{"formula": "junction between AlAsP (P content 12.5%) and ZnCdSe (Zn content 87.5%), coherently strained to (001)-oriented InP", "xc": "ML-HSE06+SOC", "remark": "this method failed a lab check", "electron barrier from the first layer into the second [eV]": -0.20}
{"formula": "junction between In0.125Al0.875P0.6875Sb0.3125 and GeSn (Sn content 3.125%), coherently strained to (001)-oriented GaAs", "xc": "ML-HSE06+SOC", "remark": "this method failed a lab check", "electron barrier from the first layer into the second [eV]": 0.06}
{"formula": "In0.875Ga0.125As/Al0.625Ga0.375As0.4375Sb0.5625 on InAs(001)", "xc": "ML-HSE06+SOC", "remark": "this method failed a lab check", "electron barrier from the first layer into the second [eV]": 1.14}
{"formula": "junction between AlGaN (Al content 18.75%) and In0.125Al0.375Ga0.5N, coherently strained to (0001)-oriented GaN", "xc": "ML-HSE06+SOC", "remark": "this method failed a lab check", "electron barrier from the first layer into the second [eV]": -0.17}
{"formula": "junction between Hg0.25Cd0.6875Mg0.0625Te and In0.75Al0.25As0.125Sb0.875, coherently strained to (001)-oriented InSb", "xc": "ML-HSE06+SOC", "remark": "this method failed a lab check", "electron barrier from the first layer into the second [eV]": -0.13}
{"formula": "In0.6875Al0.3125As/Al0.8125Ga0.1875P0.25Sb0.75 on InP(001)", "xc": "ML-HSE06+SOC", "remark": "this method failed a lab check", "electron barrier from the first layer into the second [eV]": 0.63}
{"formula": "In0.0625Ga0.9375Sb/Hg0.125Cd0.875Se on GaSb(001)", "xc": "ML-HSE06+SOC", "remark": "this method failed a lab check", "electron barrier from the first layer into the second [eV]": -0.68}
{"formula": "junction between GaSb and InGaSb (In content 6.25%), coherently strained to (110)-oriented InAs", "xc": "ML-HSE06+SOC", "remark": "this method failed a lab check", "electron barrier from the first layer into the second [eV]": -0.05}
{"formula": "junction between In0.9375Ga0.0625As0.5625P0.4375 and ZnSeTe (Te content 18.75%), coherently strained to (001)-oriented ZnSe", "xc": "ML-HSE06+SOC", "remark": "this method failed a lab check", "electron barrier from the first layer into the second [eV]": 0.64}
{"formula": "junction between SiGe (Ge content 15.625%) and SiSn (Sn content 6.25%), coherently strained to (001)-oriented Si", "xc": "ML-HSE06+SOC", "remark": "this method failed a lab check", "electron barrier from the first layer into the second [eV]": -0.07}
{"formula": "junction between GaSb and InAsP (P content 43.75%), coherently strained to (001)-oriented InP", "xc": "ML-HSE06+SOC", "remark": "this method failed a lab check", "electron barrier from the first layer into the second [eV]": -0.81}
{"formula": "In0.5Ga0.5As/In0.75Al0.25As on In0.3125Al0.6875As(001)", "xc": "ML-HSE06+SOC", "remark": "this method failed a lab check", "electron barrier from the first layer into the second [eV]": 0.14}
{"formula": "junction between HgMgS (Hg content 25%) and CdMgS (Cd content 31.25%), coherently strained to (110)-oriented GaP0.9375Sb0.0625", "xc": "ML-HSE06+SOC", "remark": "this method failed a lab check", "electron barrier from the first layer into the second [eV]": 0.37}
{"formula": "junction between Al0.3125Ga0.6875P0.8125Sb0.1875 and AlAsP (P content 56.25%), coherently strained to (001)-oriented In0.375Al0.625As", "xc": "ML-HSE06+SOC", "remark": "this method failed a lab check", "electron barrier from the first layer into the second [eV]": -0.13}
{"formula": "junction between In0.625Al0.375As0.5Sb0.5 and In0.8125Al0.0625Ga0.125As0.9375Sb0.0625, coherently strained to (001)-oriented InAs", "xc": "ML-HSE06+SOC", "remark": "this method failed a lab check", "electron barrier from the first layer into the second [eV]": -0.67}
{"formula": "junction between GaAsSb (Sb content 62.5%) and HgCdS (Hg content 25%), coherently strained to (001)-oriented In0.75Al0.25As", "xc": "ML-HSE06+SOC", "remark": "this method failed a lab check", "electron barrier from the first layer into the second [eV]": -0.56}
{"formula": "junction between InAlAs (In content 12.5%) and InSbP (P content 18.75%), coherently strained to (001)-oriented In0.1875Al0.8125As", "xc": "ML-HSE06+SOC", "remark": "this method failed a lab check", "electron barrier from the first layer into the second [eV]": -0.49}
{"formula": "junction between In0.125Al0.25Ga0.625Sb and InP, coherently strained to (001)-oriented GaSb", "xc": "ML-HSE06+SOC", "remark": "this method failed a lab check", "electron barrier from the first layer into the second [eV]": -0.64}
{"formula": "junction between In0.25Ga0.75As0.625Sb0.375 and InGaAs (In content 25%), coherently strained to (001)-oriented In0.1875Al0.8125As", "xc": "ML-HSE06+SOC", "remark": "this method failed a lab check", "electron barrier from the first layer into the second [eV]": -0.19}
{"formula": "junction between Al0.5Ga0.5As0.125P0.875 and AlGaAs (Al content 87.5%), coherently strained to (001)-oriented GaAs", "xc": "ML-HSE06+SOC", "remark": "this method failed a lab check", "electron barrier from the first layer into the second [eV]": 0.23}
{"formula": "junction between GaAsSb (Sb content 37.5%) and InAlP (In content 56.25%), coherently strained to (110)-oriented In0.125Al0.875As", "xc": "ML-HSE06+SOC", "remark": "this method failed a lab check", "electron barrier from the first layer into the second [eV]": 0.17}
{"formula": "Si0.5625Ge0.4375/Si0.28125Ge0.71875 on Ge(110)", "xc": "ML-HSE06+SOC", "remark": "this method failed a lab check", "electron barrier from the first layer into the second [eV]": 0.15}
{"formula": "junction between InGaSb (In content 25%) and GaAsSb (Sb content 93.75%), coherently strained to (110)-oriented GaSb", "xc": "ML-HSE06+SOC", "remark": "this method failed a lab check", "electron barrier from the first layer into the second [eV]": -0.07}
{"formula": "junction between Al0.3125Ga0.6875As0.5P0.5 and Al0.0625Ga0.9375As0.75Sb0.25, coherently strained to (001)-oriented GaAs", "xc": "ML-HSE06+SOC", "remark": "this method failed a lab check", "electron barrier from the first layer into the second [eV]": -0.12}
{"formula": "junction between In0.125Al0.0625Ga0.8125As and AlGaSb (Al content 75%), coherently strained to (001)-oriented GaSb", "xc": "ML-HSE06+SOC", "remark": "this method failed a lab check", "electron barrier from the first layer into the second [eV]": 1.21}
{"formula": "Al0.3125Ga0.6875As0.4375Sb0.5625/Al0.5Ga0.5As0.75Sb0.25 on In0.25Ga0.75As(001)", "xc": "ML-HSE06+SOC", "remark": "this method failed a lab check", "electron barrier from the first layer into the second [eV]": -0.01}
{"formula": "junction between Si0.65625Ge0.28125Sn0.0625 and SiGe (Ge content 78.125%), coherently strained to (001)-oriented Ge", "xc": "ML-HSE06+SOC", "remark": "this method failed a lab check", "electron barrier from the first layer into the second [eV]": 0.36}
{"formula": "junction between CdSeTe (Te content 75%) and HgCdTe (Hg content 62.5%), coherently strained to (110)-oriented MgTe", "xc": "ML-HSE06+SOC", "remark": "this method failed a lab check", "electron barrier from the first layer into the second [eV]": -0.47}
{"formula": "junction between In0.5Ga0.5As0.5Sb0.5 and ZnSTe (Te content 68.75%), coherently strained to (001)-oriented InP", "xc": "ML-HSE06+SOC", "remark": "this method failed a lab check", "electron barrier from the first layer into the second [eV]": 0.62}
{"formula": "junction between InAlSb (In content 31.25%) and AlGaSb (Al content 25%), coherently strained to (001)-oriented GaAs0.25Sb0.75", "xc": "ML-HSE06+SOC", "remark": "this method failed a lab check", "electron barrier from the first layer into the second [eV]": 0.02}
{"formula": "junction between Al0.5Ga0.5As0.75Sb0.25 and AlGaAs (Al content 37.5%), coherently strained to (001)-oriented GaAs", "xc": "ML-HSE06+SOC", "remark": "this method failed a lab check", "electron barrier from the first layer into the second [eV]": -0.01}
{"formula": "InAs0.75P0.25/Cd0.75Mg0.25S0.5Se0.5 on InP(001)", "xc": "ML-HSE06+SOC", "remark": "this method failed a lab check", "electron barrier from the first layer into the second [eV]": 0.32}